Machine-learning estimates, not calculations

| formula | symmetry | system | functional | result |
|---|---|---|---|---|
| 2H-WS2 | P63/mmc | N on S's site next to Zn on W's site | ML-estimated DFT-HSE06 | binding energy of the complex (positive if bound) for (N_S-Zn_W)[-] formed from N_S[-] + Zn_W[0] 0.2 eV |
| CuAu-I ordered InGaAs2 | P-4m2, No. 115 | chlorine-niobium pair (Cl_As–Nb_In), alloy in an ordered configuration | ML-predicted DFT-HSE06 | binding energy of the complex (positive if bound) for (Cl_As-Nb_In)[0] formed from Cl_As[0] + Nb_In[0] 0.57 eV |
| diamond cubic Si | - | silver-antimony pair (Ag_Si–Sb_Si) | surrogate DFT-HSE06 | binding energy of the complex (positive if bound) for (Ag_Si-Sb_Si)[+] formed from Ag_Si[0] + Sb_Si[+] 0.32 eV |
| alpha-quartz GeO2 | P3121 | F on O's site next to In on Ge's site | ML-predicted DFT-HSE06 | binding energy of the complex (positive if bound) for neutral defects 5.12 eV |